Estimates from a network trained on simulations for materials that may not exist:

We ran ML-DFT-HSE06 on the (100) face of Rb2N2Te (C2/c) (from the bulk band edges) and found that its VBM depth below vacuum is 3.41 eV.

When the (105) surface of BaCoRhAs2 (I-4m2) is calculated with an ML model of the study of adsorption in HSE06 (starting from r2SCAN's structures), the HCOO adsorption energy (HSE06) is -2.40 eV.

We ran ML-r2SCAN+rVV10 on Mo2B(101) covered by Au(001) (remark: this method failed a lab check) and found that its ideal work of separation (W_sep) is 3.46 J/m².

When the (10-17) face of rubidium oxide RbO (R-3m) is calculated with ML-DFT-r2SCAN, the VBM depth below vacuum is 1.63 eV.